Q: What does ML-r²SCAN+U give for K3FeSb2O6 [P-3m1]?
A: The effective mass of electrons is 2.57 m_0.

Q: What does ML-r²SCAN give for La2PdSiO6 [R-3]?
A: The effective mass of electrons is 2.52 m_0.

Q: What does ML-r²SCAN+rVV10 give for B17H13NO3 [P-1]?
A: The effective mass of electrons is 7.7 m_0.

Task: estimate the ML-r²SCAN+rVV10 result for C6Li14CuF2O5 [C2/c].
Answer: effective mass of electrons 2.56 m_0